# Learned estimates of DFT results for possibly hypothetical materials (not first-principles results)

Ni on ZnO(10-10) was studied in ML-r²SCAN with HSE06 band edges (remark: this method failed a lab check), where its n-type SBH equals 0.24 eV.
the interface between WB and SiGe(100) was studied in ML-r²SCAN with HSE06 band edges (remark: this method failed a lab check), where its n-type SBH equals 0.76 eV.
the interface between Ta5Si3 and AlGaSb2(001) was studied in ML-r²SCAN with HSE06 band edges (remark: this method failed a lab check), where its n-type SBH equals 0.53 eV.
Within ML-r²SCAN with HSE06 band edges, Ir2P on 6H-SiC(000-1) (remark: this method failed a lab check) is found to have an n-type SBH of 0.91 eV.
Within ML-r²SCAN with HSE06 band edges, the interface between ZrPd3 and c-BN(110) (remark: this method failed a lab check) is found to have an n-type SBH of 2.80 eV.
Within ML-r²SCAN with HSE06 band edges, the interface between Zn and ZnO(10-10) (remark: this method failed a lab check) is found to have an n-type SBH of -0.06 eV.
Within ML-r²SCAN with HSE06 band edges, the interface between La3Sn7 and ZnSe(001) (remark: this method failed a lab check) is found to have an n-type SBH of 0.53 eV.
Within ML-r²SCAN with HSE06 band edges, the interface between VNi2 and GaAs(110) (remark: this method failed a lab check) is found to have an n-type SBH of 0.50 eV.